Surrogate-model predictions

| Compound | Method | Remark | Work of separation [J m⁻²] |
|---|---|---|---|
| film of orthorhombic Mg2SiO4(100) on orthorhombic TlF3(010) | ML-estimated r²SCAN+rVV10 | - | 1.27 |
| film of cubic InSb(110) on trigonal CuScS2(11-20) | ML-estimated r²SCAN+rVV10 | - | 0.58 |
| film of NaCl-type HgPo(100) on tetragonal Cu2ZnGeSe4(001) | ML-estimated r²SCAN+rVV10 | this method failed a lab check: work of separation | 0.6 |
| R-3m Bi(0001) on P-3c1 Mg4Ta2O9(0001) | ML-estimated r²SCAN+rVV10 | this method failed a lab check: work of separation | 0.42 |
| film of fcc Cu(110) on hexagonal NbSe2(0001) | ML-estimated r²SCAN+rVV10 | - | 1.61 |
| film of wurtzite-derived Mg2PN3(100) on orthorhombic perovskite LaCrO3(110) | ML-estimated r²SCAN+rVV10 | - | 1.78 |
| film of hexagonal Sr(10-11) on tetragonal PaAs2(001) | ML-estimated r²SCAN+rVV10 | - | 1.39 |
| film of full-Heusler Co2FeAl(110) on bcc Cr(100) | ML-estimated r²SCAN+rVV10 | - | 3.92 |
| P6/mmm ScB2(11-20) on P63/mcm Nb5N6(10-10) | ML-estimated r²SCAN+rVV10 | - | 3.91 |
| Fddd Ag2SeO4(011) on R-3m CuAlO2(01-12) | ML-estimated r²SCAN+rVV10 | - | 1.13 |
| film of hexagonal TaS2(0001) on tetragonal WSi2(110) | ML-estimated r²SCAN+rVV10 | - | 1.33 |
| film of rhombohedral Bi(0001) on tetragonal W2B(101) | ML-estimated r²SCAN+rVV10 | - | 2.06 |
| P63/mmc Tc(0001) on Pm-3m YAg(100) | ML-estimated r²SCAN+rVV10 | - | 3.56 |
| I-4 Ti3Ge(101) on Fm-3m Ni(100) | ML-estimated r²SCAN+rVV10 | - | 4.51 |
| TiN(001)/MoSi2(110) stack | ML-estimated r²SCAN+rVV10 | this method has passed no lab check, and failed one on pairs that react | 1.95 |
| film of orthorhombic ZrPtGe(100) on rhombohedral NaHoS2(10-14) | ML-estimated r²SCAN+rVV10 | this method failed a lab check: work of separation | 1.92 |